ML estimates for known or invented materials

According to ML-r2SCAN+rVV10, tetragonal Ca<sub>3</sub>SbAsPt (P4/m) has an energy of formation of -1.16 eV per atom.
At the ML-r2SCAN level, a (010) slab of monoclinic CsCr<sub>5</sub>S<sub>8</sub> (C2/m) (from the bulk band edges) shows an ionization potential of 5.34 eV.
According to ML-r2SCAN with HSE06's shift, amorphous As52Se48 (remark: a learned potential made the glass; this method failed a lab check) has an estimated Tauc gap of 1.40 eV.
At the ML-r2SCAN level, trigonal NiTh<sub>2</sub>O<sub>4</sub> (P-3m1) shows an estimated band gap of 0.00 eV.
At the ML-r2SCAN level, a (001) slab of triclinic AgAuF<sub>5</sub> (P-1) shows a surface energy of 0.20 J/m².
According to ML-r2SCAN+rVV10, In5Au3S12 (Pm) has a shear modulus of 17.3 GPa.
At the ML-r2SCAN level, glassy 44.9In<sub>2</sub>O<sub>3</sub>–31.9GeO<sub>2</sub>–23.2WO<sub>3</sub> (mol%) (remark: a learned potential made the glass) shows a static dielectric constant of 14.1.
According to ML-r2SCAN+rVV10 with HSE06 band edges, Al<sub>2</sub>SiO<sub>5</sub>(001) covered by Os(0001) has an electron barrier of 3.91 eV.
At the ML-r2SCAN+rVV10 level, orthorhombic CaCl<sub>2</sub>(010) on a rhombohedral MgAl<sub>2</sub>Se<sub>4</sub>(0001) substrate (remark: this method failed a lab check) shows a work of separation of 0.12 J/m².
At the ML-r2SCAN+rVV10 level, the (001) surface of TiBr2Cl (Amm2) shows a surface energy of 0.11 J/m².
According to ML-r2SCAN with HSE06 band edges, Pd<sub>3</sub>Sn deposited on AlGaSb<sub>2</sub>(001) (remark: this method failed a lab check) has an electron barrier of 0.48 eV.
According to ML-r2SCAN with HSE06 band edges, HfW2 on GaN(10-10) (remark: this method failed a lab check) has an electron barrier of 0.70 eV.
At the ML-r2SCAN+U level, UCrSn3Bi3O20 (Cmmm) (at 300 K) shows an isotopically pure lattice thermal conductivity of 12.4 W/(m K).
According to ML-r2SCAN+rVV10 with HSE06 band edges, Sn-ended CaSnO<sub>3</sub>(010) covered by Li(110) has an electron barrier of 0.23 eV.
According to ML-r2SCAN, rhombohedral ZrSn(TeO<sub>3</sub>)<sub>2</sub> (R-3) has a mean electron mass of 0.79 electron masses.
According to ML-r2SCAN+rVV10, a (02-21) slab of rhombohedral Ba<sub>2</sub>RhGa (R3m) has a surface energy of 0.49 J/m².
According to ML-r2SCAN+rVV10, β-Mn-type Mo<sub>3</sub>Al<sub>2</sub>C(110) on an orthorhombic TiSi(001) substrate (remark: this method failed a lab check) has a work of separation of 3.49 J/m².
At the ML-r2SCAN+rVV10 level, the (102) surface of ThTa2Si2N (P4/mmm) shows a work function of 3.90 eV.
According to ML-r2SCAN+rVV10 with HSE06 band edges, Li<sub>2</sub>SiO<sub>3</sub>(100) covered by Sb(0001) has an electron barrier of 4.39 eV.
At the ML model of a dielectric-dependent hybrid+SOC level, the NaTa<sub>x</sub>Sb<sub>1−x</sub>O<sub>3</sub> (x = 0.75)–PbTiO<sub>3</sub> heterointerface (substrate: SrTiO<sub>3</sub>(001)) (remark: this method failed a lab check) shows a hole barrier from the first layer into the second of -1.68 eV.
According to ML-r2SCAN, rhombohedral Ti<sub>2</sub>MgN (R-3m) has a bulk modulus of 115 GPa.
At the ML-r2SCAN+rVV10 level, VSi<sub>2</sub>(11−21) covered by Cu(001) (remark: this method failed a lab check) shows a work of separation of 3.17 J/m².
At the ML-r2SCAN level, HfPd7As2 (I4/mmm) shows a plasma frequency of 3.65 eV.
At the ML-r2SCAN with HSE06's shift level, glassy Al<sub>0.7</sub>Si<sub>0.22</sub>Sc<sub>0.08</sub>O<sub>1.294</sub>N<sub>0.211</sub> (remark: a learned potential made the glass; this method failed a lab check) shows an estimated Tauc gap of 5.37 eV.
According to an ML model of a learned potential, glassy Ge<sub>19</sub>Sb<sub>17</sub>Se<sub>37</sub>Te<sub>27</sub> has a density of 4.96 g/cm³.
At the ML-r2SCAN level, a neutral vacancy on the N sublattice (V<sub>N</sub>) in triclinic LaTi<sub>9</sub>N<sub>9</sub> (P-1) (N-rich chemical potentials) shows a defect formation energy of 3.27 eV.
According to ML-r2SCAN, a Co<sub>3</sub>Lu/HfO<sub>2</sub> gate stack (remark: a learned potential made the glass) has a unrelaxed work of separation of 3.24 J/m².
At the ML-r2SCAN+U level, a (100) slab of cubic Mg<sub>3</sub>CdNb<sub>4</sub>F<sub>16</sub> (Pn-3) shows an ionization potential of 4.76 eV.
At the ML-r2SCAN level, trigonal dihafnium sulfide (Hf<sub>2</sub>S) (P-3m1) shows a resistivity at 300 K of 22.9 μΩ cm.
At the ML-r2SCAN level, a (100) slab of orthorhombic zirconium oxide (ZrO<sub>2</sub>) (Pnma) shows an ionization potential of 7.43 eV.
According to ML-r2SCAN, quasi-harmonic to first order, orthorhombic MgAg<sub>3</sub>Ga<sub>5</sub> (Imm2) has a mean linear thermal expansion at 300 K by r2SCAN of 20.2 10⁻⁶/K.
According to ML-RPBE, a (101) slab of monoclinic La<sub>2</sub>ScZnGaO<sub>3</sub> (P2<sub>1</sub>) has an adsorption energy of N by RPBE of -0.85 eV.